Machine-learning estimates, not calculations

Q: What does surrogate HSE06 give for S on O's site next to Y on Hf's site in monoclinic HfO2?
A: The binding energy (positive if they attract) (S_O(+4) + Y_Hf(-1) → S_O–Y_Hf(+3)) is 1.22 eV.